rhenium(0001)/monolayer titanium trisulfide contact by ML-r2SCAN+rVV10 -> energy per unit area to separate the interface into unrelaxed slabs 3.77 J/m2
Sr₂CaAl₁₈Pt₂Au (R3m, rhombohedral) by ML-r2SCAN -> estimated VBM–CBM gap 0.00 eV